Rough figures, taken from calculations and perturbed at random.

[approximate r²SCAN+rVV10 with HSE06 band edges] The electron barrier for Ca4As2O(001) with a TiSi2(010) (Cmcm) overlayer (remark: this method failed a lab check: a barrier's change between two metals on one substrate) is 0.58 eV.
Modelling Pd3P/Si(110) (remark: this method failed its lab check) with approximate r²SCAN with HSE06 band edges, one finds that the electron barrier is 0.89 eV.
As for Os/ZnO(000-1) (remark: this method failed its lab check), the electron barrier with approximate r²SCAN with HSE06 band edges comes out at about -0.11 eV.
For a system consisting of Nb3Ga2/AlGaAs2(001) (remark: this method failed its lab check), the approximate r²SCAN with HSE06 band edges electron barrier is about 0.6 eV.
Approximate r²SCAN with hybrid band edges puts the electron barrier for amorphous Ge0.6Al0.4O1.1N0.47 on 1L-WS2 (remark: a learned potential made the glass; this method failed its lab check) at about 0.7 eV.
In this work, the electron barrier for Pnma PtGe(001) on P4/nmm BiOF(001) (remark: this method failed a lab check: a barrier's change between two metals on one substrate) at the approximate r²SCAN+rVV10 with HSE06 band edges level is about 0.34 eV.
What does approximate r²SCAN+rVV10 with HSE06 band edges give for the electron barrier of Fm-3m Ir(100) on I-42d CaGeN2(001) (remark: this method failed a lab check: a barrier's change between two metals on one substrate)? 2.7 eV.
We report the approximate r²SCAN with HSE06 band edges electron barrier for AuAl2 on 4H-SiC(000-1) (remark: this method failed its lab check) as 2.21 eV.
The approximate r²SCAN with HSE06 band edges result for the electron barrier of YIn/Si(100) (remark: this method failed its lab check) is about 0.2 eV.
With exchange and correlation described by approximate r²SCAN with HSE06 band edges, the electron barrier for Ta2B on 3C-SiC(001) (remark: this method failed its lab check) is about 0.4 eV.
At the approximate r²SCAN with hybrid band edges level, the electron barrier for amorphous Ge0.7Si0.3O2 on Ge7Sn (remark: a learned potential made the glass; this method failed its lab check) is about 2.5 eV.
In the case of CuSe2/β-Ga2O3(100) (remark: this method failed its lab check), the electron barrier from approximate r²SCAN with HSE06 band edges is about 1.4 eV.
Result for NiAs on BP(001) (remark: this method failed a lab check: a barrier's change between two contacts on one III–V crystal; this method failed a lab check: a barrier's change between two nitrides or other such compounds on Si or Ge), approximate r²SCAN with HSE06 band edges level, electron barrier: 1.74 eV.
Based on approximate r²SCAN+rVV10 with HSE06 band edges, the electron barrier for InGaSb2(100) [zincblende (110)] with a Ti2AlN(0001) overlayer (remark: this method failed a lab check: a barrier's change between two metals on one substrate) is estimated at about -0.02 eV.
Estimated electron barrier for monolayer MoS2 on graphite (remark: this method failed a lab check: a barrier's change between two contacts, against spectra) (approximate r²SCAN+rVV10 with HSE06 band edges): 0.35 eV.
The approximate r²SCAN with HSE06 band edges number for the electron barrier of SrSi/Si(100), with F segregation (remark: this method failed its lab check) is about 0.53 eV.
